Surrogate-model predictions

## SiC (F-43m), In_Si–V_Si complex, q = -1, 3C
estimated r2SCAN results
kinetic barrier to long-range diffusion: 4.79 eV

## β-Si3N4, 0 state of diffusing Zr interstitials
estimated r2SCAN results
rate-limiting migration barrier: 0.62 eV

## In2O3, P_O bound to a nearest-neighbour O vacancy [+1], bixbyite
ML-estimated r2SCAN results
migration enthalpy: 2.2 eV

## Si2N2O (Cmc21), Mn_i with charge +1, orthorhombic
ML-estimated r2SCAN results
activation energy for migration: 0.34 eV

## SiGe, diffusing Mg interstitials, q = 0, ordered zinc-blende
ML-predicted r2SCAN results
activation energy for migration: 1.41 eV

## ZrO2, diffusing Se interstitials in charge state -2, tetragonal
ML-predicted r2SCAN results
activation energy for migration: 1.19 eV

## SnO (P4/nmm), +6 state of W interstitial, tetragonal
ML-predicted r2SCAN results
migration barrier: 1.51 eV

## ZnSe (F-43m), Be hopping via vacancies, zinc-blende, on Zn's site, paired with a vacancy of Zn, charge -2
ML-predicted r2SCAN results
hopping barrier for long-range diffusion: 1.49 eV

## GaSb (F-43m), W migration by the interstitial mechanism, zinc-blende, charge 0
ML-estimated r2SCAN results
long-range migration barrier: 1.04 eV

## ZnTe, Zr on interstitial sites, q = 0, zinc-blende
ML-estimated HSE06 results
diffusion barrier: 1.43 eV

## Si, Zr interstitial in charge state +1, diamond-cubic
estimated r2SCAN results
migration energy: 2.36 eV